Estimated by a model fitted to DFT

At the ML-HSE06 hybrid DFT level, Nb on Si's site next to interstitial Na in β-Si3N4 (P63/m) (remark: shallow levels aren't counted) shows a (2+/+) defect level below the bottom of the conduction band of 3.31 eV.
At the surrogate HSE06 hybrid DFT level, the Cu_Zn–Hf_Zn center in wurtzite ZnO (P6₃mc, no. 186) (remark: shallow levels aren't counted) shows a (2+/+) defect level above the top of the valence band of 1.87 eV.
According to estimated HSE06 hybrid DFT, the S_O–Y_Hf center in monoclinic HfO₂ (P2₁/c, no. 14) (remark: shallow levels aren't counted) has a (5+/3+) defect level above the top of the valence band of 1.23 eV.
According to estimated HSE06 hybrid DFT, La on In's site next to interstitial F in CuAu-I ordered InGaAs2 (P-4m2) (an ordered alloy) has a pair binding energy (p-type limit, EF = Ev, energy released on pairing) of 0.35 eV.
At the estimated HSE06 hybrid DFT level, the Sr_Si–Oᵢ center in alpha-quartz SiO₂ shows a pair binding energy ((Sr_Si-Oᵢ)•• formed from Sr_Si• + Oᵢ•, energy released on pairing) of 2.6 eV.
At the ML-estimated HSE06 hybrid DFT level, the Sb_Si–Naᵢ center in diamond cubic Si (Fd3̄m, no. 227) (remark: shallow levels aren't counted) shows a (2+/0) defect level above the top of the valence band of 0.98 eV.
At the surrogate HSE06 hybrid DFT level, Mo on In's site next to W on In's site in bixbyite In2O3 (Ia-3) shows a pair binding energy ((Mo_In-W_In)••••• formed from Mo_In•• + W_In•••, energy released on pairing) of -1.87 eV.
According to ML-estimated HSE06 hybrid DFT, the As_O–Hfᵢ center in HfZrO₄ (Pc, no. 7) (ordered alloy phase) (remark: shallow levels aren't counted) has a (8+/7+) defect level above the top of the valence band of 0.9 eV.
At the surrogate HSE06 hybrid DFT level, Ga on Zn's site next to Mn on Ga's site in InGaZnO4 (P2/m) (an ordered alloy) shows a pair binding energy (EF = Ev + Eg/2, energy released on pairing) of 0.12 eV.
According to surrogate HSE06 hybrid DFT, C on Al's site next to interstitial Cu in alpha-Al2O3 (R-3c) (remark: shallow levels aren't counted) has a (+/0) defect level above the top of the valence band of 4.16 eV.
According to ML-predicted HSE06 hybrid DFT, Cu on Al's site next to F on As's site in zinc-blende AlAs (F-43m) has a pair binding energy ((Cu_Al-F_As)× formed from Cu_Al′′ + F_As••, energy released on pairing) of 2.24 eV.
According to ML-predicted HSE06 hybrid DFT, the Be_Si–O_C center in 3C-SiC (F4̄3m, no. 216) (remark: shallow levels aren't counted) has a (+/0) defect level above the top of the valence band of 0.04 eV.
According to ML-predicted HSE06 hybrid DFT, the Be_Zr–Nb_Zr center in monoclinic ZrO₂ (remark: shallow levels aren't counted) has a (2−/3−) defect level above the top of the valence band of 4.79 eV.
According to ML-predicted HSE06 hybrid DFT, Ge on In's site next to interstitial Na in zinc-blende InP (F-43m) has a pair binding energy ((Ge_In-Naᵢ)•• formed from Ge_In• + Naᵢ•, energy released on pairing) of -0.35 eV.
At the estimated HSE06 hybrid DFT level, the Br_N–La_Al center in w-AlN shows a pair binding energy (neutral defects, energy released on pairing) of 0.51 eV.
At the surrogate HSE06 hybrid DFT level, In on La's site next to interstitial Cl in hexagonal La2O3 (P-3m1) shows a pair binding energy ((In_La-Clᵢ)••• formed from In_La• + Clᵢ••, energy released on pairing) of 0.7 eV.
At the ML-predicted HSE06 hybrid DFT level, the B_Ge–Nᵢ center in zinc-blende SiGe (ordered alloy phase) shows a pair binding energy ((B_Ge-Nᵢ)× formed from B_Ge′ + Nᵢ•, energy released on pairing) of 1.05 eV.
At the ML-HSE06 hybrid DFT level, the Ag_Cd–Fe_Cd center in zinc-blende CdTe (F4̄3m, no. 216) shows a pair binding energy ((Ag_Cd-Fe_Cd)× formed from Ag_Cd× + Fe_Cd×, energy released on pairing) of 0.2 eV.
According to ML-HSE06 hybrid DFT, F on N's site next to Ti on Ga's site in wurtzite GaN (P63mc) (remark: shallow levels aren't counted) has a (3+/2+) defect level above the top of the valence band of 1.46 eV.
According to estimated HSE06 hybrid DFT, the C_B–Y_B center in h-BN (P6₃/mmc, no. 194) has a pair binding energy ((C_B-Y_B)× formed from C_B× + Y_B×, energy released on pairing) of 0.76 eV.
According to ML-predicted HSE06 hybrid DFT, the F_Ge–Oᵢ center in alpha-Ge has a pair binding energy (neutral defects, energy released on pairing) of 1.14 eV.
At the ML-HSE06 hybrid DFT level, the P_O–Hᵢ center in antiferrodistortive SrTiO₃ (remark: shallow levels aren't counted) shows a (6+/4+) defect level above the top of the valence band of 1.77 eV.
According to ML-HSE06 hybrid DFT, the La_Be–Ta_Be center in bromellite (BeO) has a pair binding energy ((La_Be-Ta_Be)′′ formed from La_Be′ + Ta_Be′, energy released on pairing) of 1.74 eV.